Neural-network predictions for known or invented materials.

ML-r2SCAN+rVV10 run on amorphous Te17Si10Se73 (remark: a learned potential made the glass) finished: density = 4.30 g/cm³
ML-r²SCAN run on a-Y87B13 (remark: a learned potential made the glass) finished: density = 4.47 g/cm³
ML-r2SCAN+rVV10 run on amorphous Ge49Si22Ba29 (remark: a learned potential made the glass) finished: density = 4.85 g/cm³
ML-r2SCAN+rVV10 run on melt-quenched amorphous (Bi2O3)0.617(Al2O3)0.252(GeO2)0.131 (remark: a learned potential made the glass) finished: density = 7.21 g/cm³
ML-r2SCAN+rVV10 run on amorphous Ag42Zn32Sb26 oxide (remark: a learned potential made the glass) finished: density = 6.60 g/cm³
ML-r2SCAN+rVV10 run on melt-quenched amorphous (Al2O3)0.408(WO3)0.592 (remark: a learned potential made the glass) finished: density = 4.73 g/cm³
ML-r2SCAN+rVV10 run on melt-quenched amorphous (Nb2O5)0.587(TiO2)0.413 (remark: a learned potential made the glass) finished: density = 4.20 g/cm³
ML-r2SCAN+rVV10 run on amorphous Co74Ti26 oxide (remark: a learned potential made the glass) finished: density = 5.04 g/cm³
ML-r2SCAN+rVV10 run on melt-quenched amorphous Al0.49Si0.33B0.18O1.071N0.396 (remark: a learned potential made the glass) finished: density = 2.76 g/cm³
ML-r2SCAN+rVV10 run on melt-quenched amorphous (Ta2O5)0.796(Al2O3)0.078(B2O3)0.068(GeO2)0.058 (remark: a learned potential made the glass) finished: density = 6.85 g/cm³
ML-r2SCAN+rVV10 run on amorphous Si67Sc22Ni11 oxynitride with 77% N (remark: a learned potential made the glass) finished: density = 3.33 g/cm³
ML-r²SCAN run on melt-quenched amorphous Co34Ni24B42 (remark: a learned potential made the glass) finished: density = 7.60 g/cm³
ML-r²SCAN run on a-Co54Ni31B15 (remark: a learned potential made the glass) finished: density = 8.53 g/cm³
ML-r2SCAN+rVV10 run on melt-quenched amorphous Sr0.65Al0.35O0.383N0.528 (remark: a learned potential made the glass) finished: density = 4.03 g/cm³
ML-r2SCAN+rVV10 run on melt-quenched amorphous Si0.77B0.19Zr0.04O0.603N0.868 (remark: a learned potential made the glass) finished: density = 2.78 g/cm³
ML-r2SCAN+rVV10 run on melt-quenched amorphous (ZrO2)0.6(GeO2)0.25(TiO2)0.1(HfO2)0.05 (remark: a learned potential made the glass) finished: density = 5.25 g/cm³